At the ML-DFT-r2SCAN level, intermetallic Tm2Rh2In [P4/mbm, tetragonal] shows a ρ(300 K) of 43 micro-ohm cm.